Surrogate-model predictions for known or invented materials (not simulated directly)

compound; space group; method; max. coupling kt² [%]
Zn₂Cd₅CuSe₈; I4̄, No. 82; ML-r2SCAN+rVV10 and r2SCAN; 0.6